Q: What does ML-r2SCAN+rVV10 with HSE06 band edges give for cubic gallium antimonide (110) covered by tetragonal Ba₂Nb₅O₉(001) (remark: this method failed a lab check)?
A: The n-type Schottky barrier height is 0.43 eV.